Machine-learning estimates, not calculations

O at a S site paired with a Mn interstitial in bulk 2H-MoS2 was studied in surrogate HSE06, where its binding energy with pair and constituents neutral equals 0.17 eV.
Within ML-predicted HSE06, Ni_Si bound to a nearest-neighbour Si vacancy, q = +2 in SiC (4H) is found to have a migration barrier of 5.33 eV.
Within ML-r2SCAN, the P_O-V_O pair [-1] in MgO (rock-salt) is found to have a diffusion barrier of 4.95 eV.
A single As atom replacing Si next to one Co atom in an interstitial position in Si-I was studied in estimated HSE06, where its binding energy for all-neutral constituents equals 0.22 eV.
A pair made of an interstitial Li atom and an interstitial vanadium atom in zinc-blende GeSi (alloy in an ordered configuration) was studied in estimated HSE06, where its pair binding energy (neutral defects, positive if bound) equals 0.53 eV.
Within ML-estimated HSE06, substitutional Y on the Hf site as a nearest neighbour of Si at a site normally held by O in monoclinic HfO2 [P21/c] is found to have a binding energy (positive if they attract) (Si_O(+4) + Y_Hf(-1) → Si_O–Y_Hf(+3)) of 1.31 eV.
Within surrogate r2SCAN, the -3 state of As_Ga–V_Ga pair in GaN [P63mc] (wurtzite) is found to have a migration barrier of 2.43 eV.
Within ML-estimated HSE06, Sr on Cd's site next to interstitial Be in zinc-blende CdTe [F-43m] is found to have a binding energy associated with Sr_Cd(0) + Be_i(0) → Sr_Cd–Be_i(0) of 0.13 eV.
A Ti_B substitution beside gallium substituting for boron in c-BN was studied in ML-predicted HSE06, where its neutral-state association energy equals 0.09 eV.
The +2 state of Se_O with a neighbouring V_O in ZrO2 (monoclinic) was studied in ML-HSE06, where its migration barrier equals 2.58 eV.
N at an interstitial site as a nearest neighbour of Ga occupying one Ti site in tetragonal SrTiO3 was studied in ML-estimated HSE06, where its neutral complex dissociation energy equals 1.73 eV.
A Hf atom occupying a W site paired with an In atom occupying a W site in 2H-WSe2 was studied in estimated HSE06, where its binding energy of the complex formed via Hf_W(0) + In_W(0) → Hf_W–In_W(0) equals 0.31 eV.